Calculated results with some random noise added

Task: estimate the approximate hybrid DFT (HSE06) result for F hopping between interstitial positions in tetragonal SnO (#129) (q=-1).
Answer: migration barrier (within the (0 0 1) plane) 0.06 eV

Task: estimate the approximate DFT (r2SCAN) result for vacancy-assisted diffusion of substitutional C on O sites in θ-Al2O3 (#12) (q=0) (remark: r2SCAN's barrier changed by +0.39 eV from the smaller supercell to the larger, so it may not be converged in the cell's size).
Answer: migration barrier (along [0 1 0]) 3.31 eV

Task: estimate the approximate DFT (r2SCAN) result for C migration by the interstitial mechanism in ZrN (Fm-3m) (rock-salt).
Answer: migration barrier (in all three dimensions) 1.84 eV

Q: What does approximate DFT (r2SCAN) give for Mn migration by the interstitial mechanism in InGaAs2 (P-4m2) (ordered zinc-blende, charge +2, unpaired electrons: 5)?
A: The migration barrier (within the (0 0 1) plane) is 0.75 eV.

Task: estimate the approximate DFT (r2SCAN) result for Cr migration by the vacancy mechanism in Rh (Fm-3m) (fcc, on Rh's site, paired with a vacancy of Rh).
Answer: migration barrier (in all three dimensions) 1.74 eV

Q: What does approximate hybrid DFT (HSE06) give for Mn hopping between interstitial positions in rhombohedral LiTaO3 (#161) (q=+3, unpaired electrons: 4)?
A: The migration barrier (within the (0 0 1) plane) is 1.86 eV.

Task: estimate the approximate hybrid DFT (HSE06) result for Ru hopping between interstitial positions in zinc-blende ZnSe (#216) (q=+2) (remark: The program warned of excitonic_instability at the lowest form or on the highest hop, so an electronic state may not be the lowest; At the highest saddle the closed shell isn't the lowest electronic state; If the spin changes on the way, to 2 unpaired electrons, the barrier in r2SCAN in the smaller cell could be as low as 1.50 eV; If the spin changes on the way, to 4 unpaired electrons, the barrier in r2SCAN could be as low as 1.34 eV).
Answer: migration barrier (in all three dimensions) 2.13 eV

Task: estimate the approximate DFT (r2SCAN) result for vacancy-assisted diffusion of substitutional Y on Ga sites in β-Ga2O3 (#12) (q=-3) (remark: r2SCAN's barrier changed by +0.34 eV from the smaller supercell to the larger, so it may not be converged in the cell's size; In r2SCAN a form with the empty site further from the guest, or the host further rearranged, lies up to 0.2 eV below the lowest compact form).
Answer: migration barrier (along [0 1 0]) 1.73 eV

Task: estimate the approximate DFT (r2SCAN) result for Fe hopping between interstitial positions in zinc-blende AlAs (#216) (q=+1, unpaired electrons: 3).
Answer: migration barrier (in all three dimensions) 0.92 eV

Q: What does approximate DFT (r2SCAN) give for P hopping between interstitial positions in rutile GeO2 (#136) (q=+5) (remark: r2SCAN's barrier changed by +0.40 eV from the smaller supercell to the larger, so it may not be converged in the cell's size)?
A: The migration barrier (along [0 0 1]) is 1.75 eV.

Q: What does approximate DFT (r2SCAN) give for Fe hopping between interstitial positions in zircon-type HfSiO4 (#141) (q=+3, unpaired electrons: 5)?
A: The migration barrier (along [0 0 1]) is 0.23 eV.

Task: estimate the approximate DFT (r2SCAN) result for vanadium hopping between interstitial positions in fluorite-type CaF2 (#225) (q=+2, unpaired electrons: 3) (remark: r2SCAN's barrier changed by -0.35 eV from the smaller supercell to the larger, so it may not be converged in the cell's size).
Answer: migration barrier (in all three dimensions) 2.41 eV

Task: estimate the approximate DFT (r2SCAN) result for vacancy-assisted diffusion of substitutional Se on Si sites in 3C-SiC (#216) (q=0, unpaired electrons: 2) (remark: In r2SCAN the search met a form with two or more host atoms on other elements' sites, 1.6 eV under the path's top).
Answer: migration barrier (in all three dimensions) 5.85 eV

Task: estimate the approximate DFT (r2SCAN) result for Sb migration by the interstitial mechanism in InP (F-43m) (zinc-blende, charge +1).
Answer: migration barrier (in all three dimensions) 0.75 eV

Q: What does approximate DFT (r2SCAN) give for N hopping between interstitial positions in rhombohedral YOF (#166) (q=-3) (remark: In r2SCAN a form with the displaced host atom further from the guest, or the host further rearranged, lies up to 0.5 eV below the lowest compact form; In r2SCAN the search met a form with two or more host atoms on other elements' sites, 1.3 eV under the path's top)?
A: The migration barrier (within the (0 0 1) plane) is 2.48 eV.

Task: estimate the approximate DFT (r2SCAN) result for He migration by the interstitial mechanism in TiC (Fm-3m) (rock-salt).
Answer: migration barrier (in all three dimensions) 0.36 eV

Task: estimate the approximate DFT (r2SCAN) result for vacancy-assisted diffusion of substitutional Se on Te sites in zinc-blende ZnTe (#216) (q=0).
Answer: migration barrier (in all three dimensions) 1.8 eV

Q: What does approximate DFT (r2SCAN) give for vacancy-assisted diffusion of substitutional Si on Ti sites in rock-salt TiN (#225) (remark: The lowest form has the vacancy as far from the guest as the definition allows, so they may repel, and be kept together only by the definition)?
A: The migration barrier (in all three dimensions) is 3.74 eV.

Task: estimate the approximate hybrid DFT (HSE06) result for Pd hopping between interstitial positions in rhombohedral LaAlO3 (#167) (q=0).
Answer: migration barrier (in all three dimensions) 0.83 eV

Task: estimate the approximate DFT (r2SCAN) result for Mn hopping between interstitial positions in monoclinic HfO2 (#14) (q=+3, unpaired electrons: 4).
Answer: migration barrier (within the (1 0 0) plane) 2.44 eV

Task: estimate the approximate DFT (r2SCAN) result for Ta hopping between interstitial positions in garnet Y3Al5O12 (#230) (q=+2, unpaired electrons: 1) (remark: By the program's test, r2SCAN's top is a crossing of two electronic states, and not a smooth saddle).
Answer: migration barrier (in all three dimensions) 2.02 eV

Task: estimate the approximate hybrid DFT (HSE06) result for B hopping between interstitial positions in β-Si3N4 (#176) (q=+1).
Answer: migration barrier (along [0 0 1]) 1.28 eV

Task: estimate the approximate DFT (r2SCAN) result for Zn hopping between interstitial positions in zinc-blende GaSb (#216) (q=0) (remark: At the lowest form or the saddle a carrier is only weakly bound, and spreads over much of the supercell).
Answer: migration barrier (in all three dimensions) 1.2 eV

Q: What does approximate DFT (r2SCAN) give for Ge migration by the interstitial mechanism in SnO2 (P42/mnm) (rutile, charge +4)?
A: The migration barrier (along [0 0 1]) is 0.31 eV.